Zr$_4$MgSi$_4$ in C2/m, (20-1) face | ML-r2SCAN | surface energy σ: 1.6 J m-2